monoclinic C₃N₆Pu₂ (No. 12) was studied in ML-DFT (r2SCAN) (remark: without LO-TO splitting), where its top zone-centre optical mode equals 2048 cm-1.
orthorhombic ClFSn (No. 33) was studied in ML-DFT (r2SCAN) (remark: without LO-TO splitting), where its top zone-centre optical mode equals 375 cm-1.
Within ML-r2SCAN+rVV10, cubic K₃S₃Sc (No. 198) (remark: without LO-TO splitting) is found to have a top zone-centre optical mode of 382 cm-1.
Within ML-hybrid DFT (HSE06), monoclinic ordered Ba₀.₅Sr₀.₅SnSe₁.₅S₀.₅ (No. 4) (remark: without LO-TO splitting) is found to have a top zone-centre optical mode of 275 cm-1.
Within ML-DFT (r2SCAN), rhombohedral BiLiTe₂ (No. 166) (remark: without LO-TO splitting) is found to have a top zone-centre optical mode of 200 cm-1.
Within ML-DFT (r2SCAN), Mg2ZrTiSi2O10 (P-1) (remark: without LO-TO splitting) is found to have a top zone-centre optical mode of 997 cm-1.
Within ML-r2SCAN+U, monoclinic Cu₉O₈Tl₄ (No. 12) (remark: without LO-TO splitting) is found to have a top zone-centre optical mode of 663 cm-1.
Within ML-DFT (r2SCAN), monoclinic H₈S₉Ta₈ (No. 12) (remark: without LO-TO splitting) is found to have a top zone-centre optical mode of 1632 cm-1.
Sr2BrClF2 (P4mm) was studied in ML-DFT (r2SCAN) (remark: without LO-TO splitting), where its top zone-centre optical mode equals 302 cm-1.
Within ML-r2SCAN+rVV10, monoclinic CoTe (No. 12) (remark: without LO-TO splitting) is found to have a top zone-centre optical mode of 238 cm-1.
cubic As₆Co₇Ti₄ (No. 229) was studied in ML-DFT (r2SCAN) (remark: without LO-TO splitting), where its top zone-centre optical mode equals 316 cm-1.
monoclinic Cs₂F₆K₃Rb (No. 12) was studied in ML-DFT (r2SCAN) (remark: without LO-TO splitting), where its top zone-centre optical mode equals 278 cm-1.